Surrogate-model predictions

Compound; Functional; Remark; Interfacial work of separation [J m⁻²]
TbMg (111) on a rhombohedral Al2O3 (01-12) substrate; ML-predicted r2SCAN+rVV10; this method failed a lab check: work of separation; 1.8